Estimated by a model fitted to DFT

When a complex of an interstitial vanadium atom and Ni incorporated on the Zr sublattice in baddeleyite (O₂Zr) is calculated with ML-estimated hybrid DFT (HSE06), the binding energy of the complex (positive if bound) for Ni_{Zr}′′ + vanadiumᵢ•• → (Ni_{Zr}-vanadiumᵢ)× is 1.78 eV.
We ran ML-estimated hybrid DFT (HSE06) on Sc on Hf's site next to a vacancy of Zr in HfZrO4 [Pc] (an ordered alloy) and found that its binding energy of the complex (positive if bound) for Sc_{Hf}× + V_{Zr}× → (Sc_{Hf}-V_{Zr})× is 0.74 eV.
We ran ML-hybrid DFT (HSE06) on a complex of an interstitial Co atom and Mg incorporated on the In sublattice in bixbyite In₂O₃ [Ia3̄, no. 206] and found that its binding energy of the complex (positive if bound) for Mg_{In}× + Coᵢ•• → (Mg_{In}-Coᵢ)•• is 1.61 eV.
We ran ML-predicted hybrid DFT (HSE06) on a complex of Mg incorporated on the Al sublattice and B incorporated on the Al sublattice in corundum (Al₂O₃) and found that its binding energy of the complex (positive if bound) for Fermi energy at the valence band edge is 0.44 eV.